Approximate values from a learned model for known or invented materials (not simulated directly).

ML-r2SCAN+SOC gives RbLu2PH2RuO9 (R3m) a spin-orbit-induced spin splitting in the conduction band of 1.9 meV.